- interface of CdS0.3125Se0.6875 with Al0.5Ga0.5Sb, (001) orientation, at the in-plane lattice constant of GaSb: ML-HSE06 with spin–orbit coupling (remark: this method failed a lab check) electron barrier from the first layer into the second 1.11 eV
- In0.3125Al0.6875As0.0625P0.9375/GaAs0.875Sb0.125 on GaAs(001): ML-HSE06 with spin–orbit coupling (remark: this method failed a lab check) electron barrier from the first layer into the second -0.04 eV
- interface of Cd0.125Mg0.875S0.9375Se0.0625 with AlAs0.75P0.25, (001) orientation, at the in-plane lattice constant of In0.375Al0.625As: ML-HSE06 with spin–orbit coupling (remark: this method failed a lab check) electron barrier from the first layer into the second -0.27 eV
- interface of In0.125Al0.875P with Al0.9375Ga0.0625As0.6875P0.3125, (001) orientation, at the in-plane lattice constant of GaAs: ML-HSE06 with spin–orbit coupling (remark: this method failed a lab check) electron barrier from the first layer into the second 0.20 eV
- GaAs0.0625Sb0.9375/Zn0.75Cd0.25Te on GaSb(110): ML-HSE06 with spin–orbit coupling (remark: this method failed a lab check) electron barrier from the first layer into the second 0.59 eV
- interface of GaAs0.25Sb0.75 with In0.3125Ga0.6875As0.9375P0.0625, (110) orientation, at the in-plane lattice constant of InP: ML-HSE06 with spin–orbit coupling (remark: this method failed a lab check) electron barrier from the first layer into the second -0.67 eV
- ZnSe0.5625Te0.4375/In0.875Ga0.125P on InP(001): ML-HSE06 with spin–orbit coupling (remark: this method failed a lab check) electron barrier from the first layer into the second -0.57 eV
- interface of In0.375Ga0.625N with GaN, (0001) orientation, at the in-plane lattice constant of In0.1875Al0.8125N: ML-HSE06 with spin–orbit coupling (remark: this method failed a lab check) electron barrier from the first layer into the second 0.92 eV
- interface of ZnS0.1875Se0.8125 with In0.3125Al0.6875As0.3125P0.6875, (001) orientation, at the in-plane lattice constant of AlAs0.0625P0.9375: ML-HSE06 with spin–orbit coupling (remark: this method failed a lab check) electron barrier from the first layer into the second -0.21 eV
- In0.75Ga0.25As0.8125Sb0.1875/In0.5625Al0.4375As0.4375P0.5625 on InAs0.75P0.25(001): ML-HSE06 with spin–orbit coupling (remark: this method failed a lab check) electron barrier from the first layer into the second 0.73 eV
- interface of CdSe with AlAs0.375P0.625, (001) orientation, at the in-plane lattice constant of GaSb: ML-HSE06 with spin–orbit coupling (remark: this method failed a lab check) electron barrier from the first layer into the second 0.41 eV
- interface of AlAs with In0.875Al0.125P, (001) orientation, at the in-plane lattice constant of In0.1875Al0.8125P: ML-HSE06 with spin–orbit coupling (remark: this method failed a lab check) electron barrier from the first layer into the second 0.03 eV
- interface of AlAs with Al0.8125Ga0.1875As, (110) orientation, at the in-plane lattice constant of GaAs: ML-HSE06 with spin–orbit coupling (remark: this method failed a lab check) electron barrier from the first layer into the second 0.10 eV
- In0.125Al0.5Ga0.375As0.5625P0.4375/GaAs on GaAs(001): ML-HSE06 with spin–orbit coupling (remark: this method failed a lab check) electron barrier from the first layer into the second -0.21 eV
- interface of In0.0625Ga0.9375As0.9375P0.0625 with AlAs0.5625P0.4375, (001) orientation, at the in-plane lattice constant of GaAs: ML-HSE06 with spin–orbit coupling (remark: this method failed a lab check) electron barrier from the first layer into the second -0.06 eV
- interface of Hg0.3125Zn0.6875Se with InP, (001) orientation, at the in-plane lattice constant of AlAs0.8125Sb0.1875: ML-HSE06 with spin–orbit coupling (remark: this method failed a lab check) electron barrier from the first layer into the second 0.32 eV